Approximate values: calculated results with some random noise added.

For a Sn_Ga-Zn_Ga pair in cubic GaAs, the lowest obtained energy ΔE_min at 5.67 Å defect spacing and charge 0, measured from the closest-pair configuration at the approximate r2SCAN meta-GGA level of theory is about 0.28 eV.
Approximate PBE0 | N on O's site next to Ta on Hf's site in HfO2 (Pca21) (remark: some electrons of N_O–Ta_Hf(-4) may be the host's own; some electrons of Ta_Hf(-3) may be the host's own) | binding energy of the complex for (N_O-Ta_Hf)⁻⁴ formed from N_O⁻¹ + Ta_Hf⁻³ (energy released on pairing) | -0.09 eV
The approximate r2SCAN meta-GGA number for the lowest obtained energy ΔE_min at 3.85 Å defect spacing and charge -1, measured from the closest-pair configuration of an Al_Si-Ge_Si pair in diamond cubic Si is 0.34 eV.
The approximate HSE06 hybrid DFT value of the highest transition state energy for dopant hopping for vacancy-assisted diffusion of substitutional selenium on germanium sites in diamond-cubic Ge (-2 charge state) is 0.73 eV.
Approximate HSE06 hybrid DFT | a Zr_Hf-Oᵢ pair in m-HfO₂ | binding energy of the complex for neutral defects (energy released on pairing) | about 0.3 eV
Q: What is the approximate HSE06 hybrid DFT (-1/-2) thermodynamic transition level below the conduction band edge for a V_Ge-Hᵢ pair in zinc-blende SiGe (#216, alloy with ordered site occupancy) (remark: v_Ge–H_i(-1) can rearrange into a lower defect; v_Ge–H_i(-2) can rearrange into a lower defect)? A: 0.27 eV.
The approximate r2SCAN+rVV10 data give the work per unit area to separate the interface into two free surfaces for B1 NdSb(100) deposited on hexagonal AuSn(101̄1) as 1.2 J m⁻².
For vacancy-assisted diffusion of substitutional magnesium on niobium sites in bcc Nb, the vacancy formation energy (VFE) expected from approximate r2SCAN meta-GGA is about 2.6 eV.
In the case of rhombohedral CuAlO₂(011̄2) deposited on cubic AlAs(110), the work per unit area to separate the interface into two free surfaces from approximate r2SCAN+rVV10 is 0.9 J m⁻².
